Surrogate-model predictions for possibly hypothetical materials.

We ran ML-r2SCAN+rVV10 on amorphous Al0.48P0.33Hf0.19O1.925 (remark: a learned potential made the glass) and found that its Young's modulus E is 97 GPa. We ran an ML model of a dielectric-dependent hybrid + spin-orbit coupling on the CaSnO3–LaScO3 heterointerface, coherently strained to (001)-oriented SrTiO3 (remark: this method failed a lab check) and found that its conduction-band offset (LaScO3 minus CaSnO3) is 1.99 eV. When LaGa0.5Y0.5O3/LaAl0.25Sc0.75O3 on SrTiO3(001) is calculated with an ML model of a dielectric-dependent hybrid + spin-orbit coupling (remark: this method failed a lab check), the conduction-band offset (LaAl0.25Sc0.75O3 minus LaGa0.5Y0.5O3) is -0.52 eV. We ran ML-r²SCAN on Al2SiO5 (P4/mmm) and found that its ε∞ is 2.72. We ran ML-r2SCAN+U on PbCo7F16 (C2) and found that its K0 is 90 GPa. When NbGa3/InGaP2(110) is calculated with ML-r²SCAN, the specific interface energy γi is 0.99 J/m2. We ran ML-PBEsol on tetragonal V4ScC4 (I4/m) and found that its estimated band-gap energy is 0.00 eV. When orthorhombic Y3O4Cl (Cmcm) is calculated with ML-r²SCAN, the conduction-band effective mass is 0.53 m_0.